Machine-learning estimates, not calculations

* monoclinic HfO2 in P21/c, S on O's site next to interstitial Co: surrogate HSE06 hybrid DFT binding energy (positive if they attract) (S_O(0) + Co_i(+2) → S_O–Co_i(+2)) 0.35 eV
* 4H-carborundum, phosphorus hopping between interstitial positions, net charge 0: estimated HSE06 hybrid DFT migration barrier 1.65 eV